Estimated by a model fitted to DFT

Compound & Space group & Case & Functional & Remark & Result \\
\hline
diamond cubic Si & Fd-3m & Te on the Si sublattice adjacent to an extra Cr atom between lattice sites & ML-predicted HSE06 & shallow levels aren't counted & position of the +1/0 level above the VBM 1.1 eV \\
cubic Y2O3 & Ia-3 & F occupying one O site paired with La at a site normally held by Y at nearest-neighbour distance & ML-estimated HSE06 & shallow levels aren't counted & transition level above valence band (-1/-2) 5.62 eV \\
wurtzite BeO & - & C_O substitutional defect immediately neighbouring the N_i defect & ML-estimated HSE06 & shallow levels aren't counted & energy of the -1/-3 transition above the valence band top 6.18 eV \\
Hf0.5Zr0.5O2 in hafnia's polar orthorhombic form, with Hf and Zr in alternate (001) planes & - & first-neighbour pair formed by a single S atom replacing O and a single Zr vacancy & ML-HSE06 & shallow levels aren't counted & transition level for +4/+2 relative to the VBM 1.93 eV \\
4H-SiC & P63mc & nearest-neighbour pair of a single Cu interstitial and the S_C substitutional defect & ML-HSE06 & shallow levels aren't counted & transition level above valence band (+3/+1) 1.48 eV \\
α-Al2O3 & R-3c & Fe on Al's site next to Zn on Al's site & ML-predicted HSE06 & shallow levels aren't counted & transition level above valence band (0/-1) 1.67 eV \\
zinc-blende InP & - & Al_In-Ga_P complex & estimated HSE06 & shallow levels aren't counted & position of the 0/-1 level above the VBM 0.89 eV \\
monoclinic HfO2 & - & Lu_Hf-Sn_Hf complex & estimated HSE06 & shallow levels aren't counted & -1/-3 ionization level above the VBM 4.73 eV \\